ML-r²SCAN+rVV10 with HSE06 band edges predicts that a CuAl2(110) (I4/mcm) contact on CdTe(100) (F-43m) (remark: this method failed a lab check) has a φ_Bn of 0.44 eV.